# Approximate values from a learned model for real and hypothetical materials

In2SiO5 (-121) (space group P1, No. 1), from the bulk band edges
functional: ML-hybrid DFT (HSE06)
E_vac − E_VBM: 8.3 eV

CaMgMo6S8 (112) (space group P1, No. 1), from the bulk band edges
functional: ML-hybrid DFT (HSE06)
E_vac − E_VBM: 5.6 eV

Mg2V2O7 (magnesium pyrovanadate) (space group C2/m, No. 12), (20-1) slab, from the bulk band edges
functional: ML-hybrid DFT (HSE06)
E_vac − E_VBM: 9.5 eV

C22H24O2 (011) (space group P-1, No. 2), from the bulk band edges
functional: ML-hybrid DFT (HSE06)
E_vac − E_VBM: 5.9 eV

Rb2Zn3S4 (210) (space group Ibam, No. 72), from the bulk band edges
functional: ML-DFT (r2SCAN)
E_vac − E_VBM: 5.2 eV

BaS (barium sulphide) (space group Cmcm, No. 63), (111) slab, from the bulk band edges
functional: ML-r²SCAN+rVV10
E_vac − E_VBM: 4.5 eV

C12H14Cu3N16O6 (space group P-1), (012) surface, from the bulk band edges
functional: ML-hybrid DFT (HSE06)
E_vac − E_VBM: 7.2 eV

Sr2CdO3 (10-12) (space group P-3m1, No. 164), from the bulk band edges
functional: ML-hybrid DFT (HSE06)
E_vac − E_VBM: 4.9 eV

MgSiF6 (magnesium fluorosilicate) (space group R-3, No. 148), (0001) slab, from the bulk band edges
functional: ML-DFT (r2SCAN)
E_vac − E_VBM: 11.0 eV

ScCr2VO6 (01-12) (space group R3, No. 146), from the bulk band edges
functional: ML-hybrid DFT (HSE06)
E_vac − E_VBM: 5.5 eV

Ra2LaNbO6 (100) (space group C2/m, No. 12), from the bulk band edges
functional: ML-DFT (r2SCAN)
E_vac − E_VBM: 4.5 eV

RbAlCl4 (010) (space group P21/c, No. 14), from the bulk band edges
functional: ML-DFT (r2SCAN)
E_vac − E_VBM: 8.0 eV